Machine-learning estimates, not calculations

[ML-predicted r²SCAN+rVV10] cubic PrH2(111)/cubic Ag(110) interface: work of separation W_sep = 1.42 J m-2
[ML-predicted r²SCAN+rVV10] P63/mmc V2AlC(0001) on F-43m GaSb(100) (remark: this method failed a lab check: work of separation): work of separation W_sep = 2.97 J m-2